# Predictions of a model fitted to DFT for real and hypothetical materials

Within ML-HSE06, ZrPdRb2O5 in Cmcm, orthorhombic is found to have a predicted band-gap energy of 2.4 eV.
Within ML-HSE06, Cr2FrLaO8 in P-1, triclinic is found to have a predicted band-gap energy of 4.1 eV.
Within ML-HSE06, CsNaIn2Cl8 in R-3 is found to have a predicted band-gap energy of 5.2 eV.
Pd2BaGeSi in I4mm, tetragonal was studied in ML-HSE06, where its predicted band-gap energy equals 0.0 eV.